Estimates from a network trained on simulations for materials that may not exist (not simulated directly):

* FeNi3(110) on top of ScNiSb(110), lattice match 2: ML-r2SCAN+rVV10 (remark: this method failed a lab check) interface separation energy 3.3 J/m²